These calculated values have been blurred a little, so none is exact.

For rhombohedral Zr3O(11-23) on top of cubic tantalum carbide (100), we find the approximate r2SCAN+rVV10 interface separation energy to be 3.79 J/m^2.
For migration of the As_{Si}–V_{Si} pair in silicon (Si) (charge state -1, unpaired electrons: 2) (remark: If the spin changes on the way, to 0 unpaired electrons, the barrier in r2SCAN could be as low as 1.15 eV; If the spin changes on the way, to 0 unpaired electrons, the barrier in HSE06 could be as low as 1.19 eV), the approximate HSE06 3D migration barrier is 1.82 eV.
Approximate HSE06 puts the charge-state transition level (+/0) referenced to the VBM for V_{N}-C_{B} in zinc-blende boron nitride (remark: C_B–v_N can rearrange into a lower defect) at about 3.32 eV.
In the case of Al on Si's site next to Ti on Hf's site in HfSiO4 (I41/amd), the pair binding energy for Al_{Si} (q = -1) + Ti_{Hf} (q = -2) → (Al_{Si}-Ti_{Hf}) (q = -3) (positive means attraction) from approximate PBE0 is -1.07 eV.
Modelling Na (interstitial) at the boundary between the Si0.5Ge0.5 layer and the underlying Si(111) (0.65 × 10¹⁴ atoms per square centimeter) (remark: the alloy is an ordered stand-in) with approximate r2SCAN, one finds that the segregation energy relative to bulk silicon is about -0.2 eV.
